- Rh₂SbS₂ (space group No. 194): ML-r2SCAN+rVV10 average sound velocity 2.8 km/s
- Mn6Pd2B (space group P-62m): ML-r²SCAN average sound velocity 3.2 km/s
- Ca₂Ag₂S₃ (space group No. 12): ML-r2SCAN+rVV10 average sound velocity 2.6 km/s
- Nd3Au3Ge4 (space group I-43d): ML-r²SCAN average sound velocity 2.2 km/s
- Y₃Be₂Ga₂Cu₆Si₄Ir (space group No. 115): ML-r²SCAN average sound velocity 3.5 km/s
- ZnPd₂Sb (space group No. 122): ML-r2SCAN+rVV10 average sound velocity 1.8 km/s
- NaBaAs (space group No. 129): ML-r²SCAN average sound velocity 2.4 km/s
- Sr₂Ca₆TaTe₂P₃O₂₄ (space group No. 160): ML-r²SCAN average sound velocity 3.5 km/s
- CuAgAsPSe₂ (space group No. 60): ML-r²SCAN average sound velocity 1.9 km/s
- AgSnSbTe₄ (space group No. 15): ML-r²SCAN average sound velocity 1.6 km/s
- Sc₂CPt (space group No. 194): ML-r²SCAN average sound velocity 3.2 km/s
- La2Pt6Si (space group C2/m): ML-r²SCAN average sound velocity 2.1 km/s
- Ca2CoGa6 (space group P-3m1): ML-r²SCAN average sound velocity 2.7 km/s
- Ba₆Mg₄Ni₅F₃₀ (space group No. 2): ML-r2SCAN+U average sound velocity 3.0 km/s
- SrIn₂(P₂O₇)₂ (space group No. 2): ML-r²SCAN average sound velocity 3.4 km/s
- C₄H₆Ag₂F₆O₇S₂ (space group No. 2): ML-r2SCAN+rVV10 average sound velocity 1.6 km/s